Rough figures, taken from calculations and perturbed at random

Q: What does approximate HSE06 give for Be substituting for Ga adjacent to the Ca_Ga substitutional defect in monoclinic Ga2O3?
A: The binding energy for Be_Ga(0) + Ca_Ga(0) → Be_Ga–Ca_Ga(0) is 0.89 eV.

Q: What does approximate HSE06 give for a Na atom at an interstitial site beside C on the Si site in α-quartz SiO2 (remark: the host may rearrange around C_Si–Na_i(-1); C_Si–Na_i can rearrange into a lower defect)?
A: The transition level for 0/-1 relative to the VBM is 5.44 eV.

Task: estimate the approximate HSE06 result for interstitially diffusing As in charge state +5 in LiTaO3 (R3c) (rhombohedral) (remark: The lowest form's or the saddle's largest moves, in the smaller cell and then in HSE06, add up to over 0.8 Å, so HSE06's value is less sure).
Answer: long-range migration barrier (in all three dimensions) 2.94 eV

Q: What does approximate HSE06 give for the Si monovacancy and substitutional S on the Si site on neighbouring sites in diamond cubic Si (Fd-3m)?
A: The stabilization energy of the pair in S_Si(+1) + v_Si(0) → S_Si–v_Si(+1) is 2.78 eV.

Task: estimate the approximate HSE06 result for the nearest-neighbour pair of the F_i defect and Ga at a site normally held by In in bixbyite In2O3 (remark: Ga_In–F_i(+1) can rearrange into a lower defect; Ga_In–F_i(+1) is lower with its parts further apart; Ga_In–F_i can rearrange into a lower defect).
Answer: transition level above valence band (+1/0) 0.09 eV

Q: What does approximate HSE06 give for the Cl_Se substitutional defect with a vacant W site as its nearest neighbour in 2H-WSe2 (P63/mmc)?
A: The ε(-1/-2) − E_V is 0.81 eV.

Q: What does approximate HSE06 give for a nearest-neighbor pair of Sn at a Hf site and a S atom occupying an O site in monoclinic HfO2 (P21/c) (remark: S_O–Sn_Hf(+8) has rearranged away from the named sites; the host may rearrange around S_O–Sn_Hf(+8); S_O–Sn_Hf(+8) may not be converged; S_O(+8) may not be converged; a level of S_O–Sn_Hf may be missing)?
A: The binding energy (positive if they attract) (Fermi level at the host's own trapped hole's level) is -0.25 eV.

Q: What does approximate r2SCAN give for vacancy-mediated S diffusion in ZrO2 (P21/c) (monoclinic, on O's site, paired with a vacancy of O, charge 0) (remark: In HSE06, in the smaller cell, the end of a hop relaxed to below the form that HSE06's barrier counts from, so that barrier may be too low by about 0.1 eV)?
A: The migration barrier (along [0 1 0]) is 2.11 eV.

Q: What does approximate HSE06 give for lanthanum in place of one strontium atom paired with a missing strontium atom in tetragonal SrTiO3 (remark: sensitive to the host's soft mode; the perfect host can distort, which the reference lacks)?
A: The reaction energy gain for La_Sr(+1) + v_Sr(-2) → La_Sr–v_Sr(-1) is 0.03 eV.

Task: estimate the approximate HSE06 result for the N monovacancy immediately neighbouring Li substituting for Ga in wurtzite GaN (P63mc).
Answer: +1/-1 thermodynamic level (from VBM) 1.39 eV

Task: estimate the approximate r2SCAN result for substitutional Be on the Mg sublattice diffusing with a Mg vacancy in charge state -2 in MgO (Fm-3m) (rock-salt).
Answer: migration enthalpy (in all three dimensions) 1.8 eV

Q: What does approximate HSE06 give for the H_i defect in the first coordination shell of a single Y atom replacing Ge in quartz-type GeO2 (remark: Y_Ge can rearrange into a lower defect)?
A: The binding energy associated with Y_Ge(0) + H_i(+1) → Y_Ge–H_i(+1) is 0.9 eV.

Task: estimate the approximate HSE06 result for S at a site normally held by C in the first coordination shell of B substituting for C in 4H-SiC (P63mc).
Answer: pair binding energy at total charge -1 0.49 eV

Task: estimate the approximate HSE06 result for the 1NN complex of a vacant O site with an empty O lattice site in InGaZnO4 (P2/m) (an ordered alloy).
Answer: charge-neutral pair binding energy 0.15 eV

Q: What does approximate HSE06 give for Ge on the Al sublattice adjacent to a single Ge atom replacing Al in α-Al2O3 (R-3c)?
A: The binding energy of the pair in charge state -2 is -0.25 eV.

Q: What does approximate HSE06 give for the 1NN complex of Hf substituting for Y with Ca on the Y sublattice in bixbyite Y2O3?
A: The pair binding energy at total charge +1 is 0.09 eV.

Q: What does approximate HSE06 give for Be substituting for B as a nearest neighbour of Al on the B sublattice in hexagonal BN?
A: The location of ε(0/-1) above the valence band edge is 1.88 eV.

Q: What does approximate r2SCAN give for Ta_Co bound to a nearest-neighbour Co vacancy in hcp Co?
A: The kinetic barrier to long-range diffusion (in all three dimensions) is 0.86 eV.

Q: What does approximate HSE06 give for Fe migration by the interstitial mechanism in TiO2 (P42/mnm) (rutile, charge +3, unpaired electrons: 3) (remark: The test that the top is a first-order saddle didn't settle; If the spin changes on the way, to 5 unpaired electrons, the barrier in r2SCAN could be as low as 0.20 eV; In HSE06 the form with 5 unpaired electrons is 0.30 eV lower, and its own barrier is 0.24 eV)?
A: The migration barrier (along [0 0 1]) is 0.45 eV.